tetragonal Bi₅AuBa₈ (space group I4̄) / ML-r2SCAN+rVV10 / electron effective mass 1.90 m_e
Mn2HgPb2Cl14 (space group P63/m) / ML-r2SCAN+U+rVV10 and HSE06 / ε(0) 11.6
monoclinic SnNa₃F₇ (space group Cm) / ML-HSE06 / ε_inf 1.86
Pnma LaBO3(101) on Fm-3m RbBr(100) / ML-r2SCAN+rVV10 (remark: this method failed a lab check) / W_sep 0.51 J/m2
amorphous tantalum aluminum tungsten oxide (Al/(Ta+Al+W) = 0.16, W/(Ta+Al+W) = 0.04) / ML-r2SCAN+rVV10 (remark: a learned potential made the glass) / Young's modulus E 88 GPa
RhIn contact to Cd₂SeTe (110) / ML-r2SCAN / areal energy density of the interface 0.73 J/m2
monoclinic Zn₂CuF₆ (space group P2₁/c) / ML-r2SCAN0 / ε_inf 2.21
SrCuGe (space group Pnma), (100) surface / ML-r2SCAN / workfunction 2.03 eV
monoclinic V₂PbSrO₈ (space group C2/c) / ML-r2SCAN+U / electron effective mass 2.00 m_e
a-LaAlSiPOx (La:Al:Si:P = 60:20:12:8) / ML-r2SCAN with HSE06's shift (remark: a learned potential made the glass; this method failed a lab check) / estimated Eg (Tauc) 5.75 eV
monoclinic Cr₇Al₂K₂O₂₁ (space group C2/m) / ML-r2SCAN+U / electron effective mass 16.4 m_e
triclinic C₅H₄RaN₂O₅ (space group P1̄) / ML-HSE06 / estimated band gap Eg 4.76 eV
crystalline Zr₃AlN₄ gate on amorphous ZrO₂, with 7 O/nm² at the interface / ML-r2SCAN (remark: a learned potential made the glass; this method failed a lab check) / metal gate effective work function 4.15 eV
RuAl(110) on ZnAl2O4(001) (spinel structure) / ML-r2SCAN+rVV10 (remark: this method failed a lab check) / W_sep 1.10 J/m2
orthorhombic Ir₂ScAgO₆ (space group Cmmm) / ML-HSE06 / estimated band gap Eg 0.00 eV
triclinic CsTe₃S₃ (space group P1) / ML-r2SCAN+rVV10 / formation energy from the elements -0.33 eV per atom